Machine-learning estimates, not calculations

1. CuAu-I ordered In$_{0.5}$Ga$_{0.5}$As, sodium-calcium pair (Na$_\text{In}$–Ca$_\text{In}$), compositionally ordered alloy: ML-estimated HSE06 binding energy (positive if they attract) (between neutral defects) 0.23 eV
2. bixbyite In$_{2}$O$_{3}$ (Ia$\bar{3}$), vacancy-gallium pair (v$_\text{In}$–Ga$_\text{In}$): ML-HSE06 binding energy (positive if they attract) (Fermi level at the conduction band's bottom) 0.13 eV
3. gallium nitride GaN, sulfur-chlorine pair (S$_\text{N}$–Cl$_\text{N}$): ML-HSE06 binding energy (positive if they attract) (Fermi level at the conduction band's bottom) 0 eV
4. Si, manganese-hydrogen pair (Mn$_\text{i}$–H$_\text{i}$): ML-predicted HSE06 binding energy (positive if they attract) (Fermi level at the valence band's top) 0.57 eV
5. monoclinic ZrO$_{2}$, vacancy-arsenic pair (v$_\text{O}$–As$_\text{O}$): ML-estimated HSE06 binding energy (positive if they attract) (between neutral defects) 2.73 eV
6. rutile GeO$_{2}$, fluorine-titanium pair (F$_\text{i}$–Ti$_\text{Ge}$): estimated HSE06 binding energy (positive if they attract) (Fermi level at mid-gap) 0.41 eV
7. cubic Y2O3 (Ia-3), In on Y's site next to interstitial O: ML-predicted HSE06 binding energy (positive if they attract) (In_Y(0) + O_i(+2) → In_Y–O_i(+2)) 0.43 eV
8. 2H-MoS$_{2}$, zirconium-carbon pair (Zr$_\text{Mo}$–C$_\text{S}$): estimated HSE06 binding energy (positive if they attract) (C_S(0) + Zr_Mo(-2) → C_S–Zr_Mo(-2)) 0.03 eV
9. alpha-Al$_{2}$O$_{3}$ (R$\bar{3}$c), gallium-silver pair (Ga$_\text{Al}$–Ag$_\text{Al}$): ML-HSE06 binding energy (positive if they attract) (between neutral defects) 0.12 eV
10. zinc oxide ZnO, sodium-gallium pair (Na$_\text{i}$–Ga$_\text{Zn}$): ML-estimated HSE06 binding energy (positive if they attract) (Fermi level at the conduction band's bottom) -0.53 eV
11. monoclinic HfO$_{2}$, nitrogen-scandium pair (N$_\text{i}$–Sc$_\text{Hf}$): estimated HSE06 binding energy (positive if they attract) (Sc_Hf(-1) + N_i(-1) → Sc_Hf–N_i(-2)) -0.09 eV
12. hexagonal BN, germanium-beryllium pair (Ge$_\text{B}$–Be$_\text{B}$): estimated HSE06 binding energy (positive if they attract) (between neutral defects) 3.82 eV
13. α-quartz SiO$_{2}$ (P3$_{2}$21), sodium-copper pair (Na$_\text{i}$–Cu$_\text{i}$): surrogate HSE06 binding energy (positive if they attract) (between neutral defects) 3.96 eV
14. zinc-blende BAs, manganese-iron pair (Mn$_\text{B}$–Fe$_\text{B}$): surrogate HSE06 binding energy (positive if they attract) (Fe_B(+1) + Mn_B(0) → Fe_B–Mn_B(+1)) 0.24 eV
15. monoclinic ordered Hf$_{0.5}$Zr$_{0.5}$O$_{2}$ (Pc), manganese-cadmium pair (Mn$_\text{Zr}$–Cd$_\text{Zr}$), compositionally ordered alloy: surrogate HSE06 binding energy (positive if they attract) (between neutral defects) 0.7 eV
16. zinc-blende InP (F-43m), Mo on In's site next to Ti on In's site: surrogate HSE06 binding energy (positive if they attract) (Mo_In(+1) + Ti_In(0) → Mo_In–Ti_In(+1)) 0.13 eV
17. tetragonal HfSiO$_{4}$ (I4$_{1}$/amd), strontium-tin pair (Sr$_\text{Hf}$–Sn$_\text{Hf}$): surrogate HSE06 binding energy (positive if they attract) (Sn_Hf(0) + Sr_Hf(+1) → Sn_Hf–Sr_Hf(+1)) 0.19 eV
18. 3C-SiC (F-43m), Cl on C's site next to interstitial Si: surrogate HSE06 binding energy (positive if they attract) (Cl_C(+3) + Si_i(+2) → Cl_C–Si_i(+5)) -3.35 eV
19. beta-Si$_{3}$N$_{4}$, scandium-magnesium pair (Sc$_\text{Si}$–Mg$_\text{Si}$): estimated HSE06 binding energy (positive if they attract) (Mg_Si(-1) + Sc_Si(-1) → Mg_Si–Sc_Si(-2)) -0.28 eV
20. cubic diamond (C), hydrogen-zirconium pair (H$_\text{i}$–Zr$_\text{C}$): estimated HSE06 binding energy (positive if they attract) (Zr_C(0) + H_i(+1) → Zr_C–H_i(+1)) 1.48 eV
21. rutile TiO2 (P42/mnm), Fe on Ti's site next to a vacancy of O: estimated HSE06 binding energy (positive if they attract) (Fermi level at the host's own trapped hole's level) 0.13 eV
22. zinc-blende Si$_{0.5}$Ge$_{0.5}$ (F$\bar{4}$3m), chromium-vacancy pair (Cr$_\text{i}$–v$_\text{Si}$), compositionally ordered alloy: estimated HSE06 binding energy (positive if they attract) (v_Si(-1) + Cr_i(0) → v_Si–Cr_i(-1)) 2.29 eV
23. β-Ga$_{2}$O$_{3}$, arsenic-silver pair (As$_\text{O}$–Ag$_\text{Ga}$): ML-HSE06 binding energy (positive if they attract) (Ag_Ga(0) + As_O(+3) → Ag_Ga–As_O(+3)) 3.69 eV
24. cadmium telluride CdTe, lanthanum-aluminum pair (La$_\text{Cd}$–Al$_\text{Cd}$): ML-estimated HSE06 binding energy (positive if they attract) (between neutral defects) -0.17 eV